Estimates, from a fitted model

For each compound: ML-estimated atomic volume Ω [Å³]; ML-estimated formation enthalpy [eV/atom]; ML-estimated thermal conductivity [W/(cm K)]
La4Mg5Sn6, 27 -0.64 0.0289
NaNd2O6W, 13.2 -3.01 0.0196
ClNa3O4Te, 16.1 -1.79 0.0200
AgCdPt2, 16.2 -0.22 1.43
As6Ca3F6Ga2O18, 13.2 -2.23 0.0202
Zn0.8Mn0.2Se, 23 -0.86 0.0444
B12BrGa3K3S12Sm, 21 -0.77 0.0258
C4CsMnO11, 15.1 -1.52 0.0194
Cs6Gd3VBr20, 37 -1.96 0.0051
B16Cu3K2O28, 10.7 -2.45 0.0498
HK3S, 27 -0.90 0.0201
P6_3mc CoS4Tl6, 26 -0.38 0.0055
Ge6HK2LaO15, 13.8 -2.17 0.0172
Nd2P3Zn6, 18.7 -0.72 0.0295
MgPb8Rb5, 40 -0.28 0.0052
Fm-3m Cd0.52Mg0.48O, 11.2 -2.16 0.082
ReTa, 16.0 -0.46 0.78
Bi4Nb2S11, 23 -0.59 0.0111
AuCl9N3P3, 26 -0.56 0.0128
F4NaSm, 13.3 -3.99 0.0386
FeO9Si2TbTi, 11.7 -3.06 0.0320
O5Y2Zr, 13.7 -3.90 0.0426
CuHfP2, 15.7 -0.80 0.141
KLi6B2O6F, 10.3 -2.54 0.0197
C2/c CsF4H2MnO, 14.1 -2.32 0.0105
Ge4La4Nd, 28 -0.91 0.0094
I4_132 Gd3I3O, 30 -1.98 0.0080
Ag3HgN5O11, 13.7 -0.20 0.0079
Pd12Pr6W5, 18.7 -0.43 0.123
Al2ClO9Te3, 14.8 -1.94 0.0174
AlFO3Zn2, 10.8 -2.60 0.050
EuIr2Pd9, 15.6 -0.18 0.282